{"compound": "β-(Al₀.₃₇₅Ga₀.₆₂₅)₂O₃/β-Al₁.₅In₀.₂₅Ga₀.₂₅O₃ (substrate: β-Al₀.₂₅In₀.₂₅Ga₁.₅O₃(010))", "method": "an ML model of a dielectric-dependent hybrid with spin–orbit coupling", "remark": "this method failed a lab check", "conduction band step from β-Al₀.₇₅Ga₁.₂₅O₃ to β-Al₁.₅In₀.₂₅Ga₀.₂₅O₃ [eV]": 0.21}
{"compound": "β-Al1.5Ga0.5O3/β-Al0.75Ga1.25O3 on β-AlGaO3(−201)", "method": "an ML model of a dielectric-dependent hybrid with spin–orbit coupling", "remark": "this method failed a lab check", "conduction band step from β-Al₁.₅Ga₀.₅O₃ to β-Al₀.₇₅Ga₁.₂₅O₃ [eV]": -0.67}
{"compound": "SrHfO₃/BaGe₀.₅Zr₀.₅O₃ (substrate: CaZrO₃(001))", "method": "an ML model of a dielectric-dependent hybrid with spin–orbit coupling", "remark": "this method failed a lab check", "conduction band step from SrHfO₃ to BaGe₀.₅Zr₀.₅O₃ [eV]": -0.06}
{"compound": "β-Al₀.₂₅In₀.₂₅Ga₁.₅O₃/β-(Al₀.₆₂₅Ga₀.₃₇₅)₂O₃ (substrate: β-Al₁.₅Ga₀.₅O₃(2̄01))", "method": "an ML model of a dielectric-dependent hybrid with spin–orbit coupling", "remark": "this method failed a lab check", "conduction band step from β-Al₀.₂₅In₀.₂₅Ga₁.₅O₃ to β-Al₁.₂₅Ga₀.₇₅O₃ [eV]": 1.11}
{"compound": "BaSnO₃/AgTa₀.₂₅Sb₀.₇₅O₃ (substrate: LaScO₃(001))", "method": "an ML model of a dielectric-dependent hybrid with spin–orbit coupling", "remark": "this method failed a lab check", "conduction band step from BaSnO₃ to AgTa₀.₂₅Sb₀.₇₅O₃ [eV]": -0.52}
{"compound": "β-(In₀.₂₅Ga₀.₇₅)₂O₃/β-Ga₂O₃ (substrate: β-Al₁.₂₅Ga₀.₇₅O₃(001))", "method": "an ML model of a dielectric-dependent hybrid with spin–orbit coupling", "remark": "this method failed a lab check", "conduction band step from β-In₀.₅Ga₁.₅O₃ to β-Ga₂O₃ [eV]": 0.46}
{"compound": "β-(Al₀.₂₅Ga₀.₇₅)₂O₃/β-Al₀.₇₅In₀.₂₅GaO₃ (substrate: β-Al₁.₅In₀.₂₅Ga₀.₂₅O₃(001))", "method": "an ML model of a dielectric-dependent hybrid with spin–orbit coupling", "remark": "this method failed a lab check", "conduction band step from β-Al₀.₅Ga₁.₅O₃ to β-Al₀.₇₅In₀.₂₅GaO₃ [eV]": 0.01}
{"compound": "YInO₃/BiAl₀.₅Y₀.₅O₃ (substrate: PrScO₃(001))", "method": "an ML model of a dielectric-dependent hybrid with spin–orbit coupling", "remark": "this method failed a lab check", "conduction band step from YInO₃ to BiAl₀.₅Y₀.₅O₃ [eV]": -0.90}
{"compound": "NaTa₀.₅Sb₀.₅O₃/PbTi₀.₇₅Ge₀.₂₅O₃ (substrate: NdScO₃(001))", "method": "an ML model of a dielectric-dependent hybrid with spin–orbit coupling", "remark": "this method failed a lab check", "conduction band step from NaTa₀.₅Sb₀.₅O₃ to PbTi₀.₇₅Ge₀.₂₅O₃ [eV]": -0.81}
{"compound": "Ca₀.₅Pb₀.₅HfO₃/CaHf₀.₇₅Ge₀.₂₅O₃ (substrate: PrScO₃(001))", "method": "an ML model of a dielectric-dependent hybrid with spin–orbit coupling", "remark": "this method failed a lab check", "conduction band step from Ca₀.₅Pb₀.₅HfO₃ to CaHf₀.₇₅Ge₀.₂₅O₃ [eV]": 0.61}
{"compound": "SrZr₀.₂₅Hf₀.₇₅O₃/La₀.₅Bi₀.₅Al₀.₂₅Sc₀.₇₅O₃ (substrate: SrZr₀.₅Ti₀.₅O₃(001))", "method": "an ML model of a dielectric-dependent hybrid with spin–orbit coupling", "remark": "this method failed a lab check", "conduction band step from SrZr₀.₂₅Hf₀.₇₅O₃ to La₀.₅Bi₀.₅Al₀.₂₅Sc₀.₇₅O₃ [eV]": -1.26}
{"compound": "K₀.₅Na₀.₅TaO₃/BiScO₃ (substrate: LaScO₃(001))", "method": "an ML model of a dielectric-dependent hybrid with spin–orbit coupling", "remark": "this method failed a lab check", "conduction band step from K₀.₅Na₀.₅TaO₃ to BiScO₃ [eV]": 0.45}
{"compound": "Ba0.5Pb0.5SnO3/SrSnO3 on Sr0.5Pb0.5SnO3(001)", "method": "an ML model of a dielectric-dependent hybrid with spin–orbit coupling", "remark": "this method failed a lab check", "conduction band step from Ba₀.₅Pb₀.₅SnO₃ to SrSnO₃ [eV]": 0.52}
{"compound": "PbSn₀.₅Ti₀.₅O₃/LaLuO₃ (substrate: BiScO₃(001))", "method": "an ML model of a dielectric-dependent hybrid with spin–orbit coupling", "remark": "this method failed a lab check", "conduction band step from PbSn₀.₅Ti₀.₅O₃ to LaLuO₃ [eV]": 3.17}
{"compound": "Ba₀.₅Pb₀.₅SnO₃/KTaO₃ (substrate: Ca₀.₅Pb₀.₅Zr₀.₅Ge₀.₅O₃(001))", "method": "an ML model of a dielectric-dependent hybrid with spin–orbit coupling", "remark": "this method failed a lab check", "conduction band step from Ba₀.₅Pb₀.₅SnO₃ to KTaO₃ [eV]": 0.31}
{"compound": "BiScO₃/NaTaO₃ (substrate: SrTiO₃(001))", "method": "an ML model of a dielectric-dependent hybrid with spin–orbit coupling", "remark": "this method failed a lab check", "conduction band step from BiScO₃ to NaTaO₃ [eV]": -0.24}